Surrogate-model predictions

Q: What does ML-estimated r2SCAN+rVV10 give for the InSe (0001) (P-6m2)/Li₃Sb (111) (Fm-3m) interface?
A: The work of separation is 0.45 J/m².

Task: estimate the ML-estimated r2SCAN+rVV10 result for the anti-anatase-structured Mo₂N (101)–Pt₃Sn (111) interface (remark: this method has passed no lab check, and failed one on pairs that react).
Answer: work of separation 3.12 J/m²

Task: estimate the ML-estimated r2SCAN+rVV10 result for Fm-3m Al(111) on R-3m MgCN2(11-20) (remark: this method failed a lab check: work of separation).
Answer: work of separation 0.58 J/m²

Task: estimate the ML-estimated r2SCAN+rVV10 result for P63/mmc Mg(0001) on Pm-3m NbIr3(110).
Answer: work of separation 3.99 J/m²

Task: estimate the ML-estimated r2SCAN+rVV10 result for the ThCl₄ (101) (I4₁/amd)/AgAlSe₂ (110) (I-42d) interface.
Answer: work of separation 0.46 J/m²

Task: estimate the ML-estimated r2SCAN+rVV10 result for the SrPd₂ (100) (Fd-3m)/PbClF (001) (P4/nmm) interface (remark: this method failed a lab check: work of separation).
Answer: work of separation 1.12 J/m²

Q: What does ML-estimated r2SCAN+rVV10 give for the Ru₅Si₃ (010) (Pbam)/V₃Ge (110) (Pm-3n) interface?
A: The work of separation is 6.23 J/m².

Task: estimate the ML-estimated r2SCAN+rVV10 result for the ScGe₂ (001) (Cmcm)/Ir₃Si₄ (100) (Pnma) interface.
Answer: work of separation 2.54 J/m²

Task: estimate the ML-estimated r2SCAN+rVV10 result for the InTe (100) (Fm-3m)/ZrB₂ (10-11) (P6/mmm) interface.
Answer: work of separation 1.46 J/m²

Q: What does ML-estimated r2SCAN+rVV10 give for the Ni₃Sn₄ (001) (C2/m)/CoPt (001) (P4/mmm) interface?
A: The work of separation is 3.33 J/m².

Task: estimate the ML-estimated r2SCAN+rVV10 result for the PtGe₂ (110) (Pnnm)/BaTiO₃ (100) (Amm2) interface (remark: this method failed a lab check: work of separation).
Answer: work of separation 0.92 J/m²

Q: What does ML-estimated r2SCAN+rVV10 give for the HfTe₂ (0001) (P-3m1)/AuZn (111) (Pm-3m) interface?
A: The work of separation is 0.71 J/m².